Predictions of a model fitted to DFT for real and hypothetical materials.

film of I4_1/amd YSi2 (001) on I-42d CuGaS2 (101), coincidence cell 2
functional: ML-r²SCAN+rVV10
remark: this method failed a lab check
interfacial work of separation: 1.06 J m-2

Y2IrAl4Ge2 in No. 139
functional: ML-r²SCAN
shear modulus: 66 GPa